According to ML-r²SCAN, scandium monogermanide deposited on O-terminated diamond(001) has an interface energy E_int of -5.62 J m-2.